# Properties predicted by machine learning for real and hypothetical materials

Calculations on WN on 6H-SiC(000-1) with ML-r²SCAN with HSE06 band edges (remark: this method failed a lab check) yield an n-type SBH of 1.10 eV.